Estimates, from a fitted model

# ML-estimated ionization energy [eV]; ML-estimated elastic modulus [GPa]
ZrS<sub>1.1</sub>Se<sub>0.9</sub>: 6.56 60
SnH<sub>5</sub>S<sub>3</sub>N<sub>2</sub>C: 6.03 18.6
BaCoSF: 3.96 83
SnH<sub>5</sub>CCl<sub>3</sub>N<sub>2</sub>: 6.83 14.9
CdZn<sub>2</sub>As<sub>2</sub>: 4.99 65
BaGdSeF: 3.35 73
K0.25Rb0.75Cl: 7.65 20.9
Li<sub>2</sub>HfSeO<sub>6</sub>: 7.85 187